Estimated by a model fitted to DFT

The +1 state of Sn(i) in 4H-SiC was studied in ML-r2SCAN, where its migration energy equals 2.9 eV.